formula  space group  functional  ionization potential (IP) [eV]
CdI2 (010) surface  Ibam, orthorhombic  ML-r²SCAN+rVV10  6.7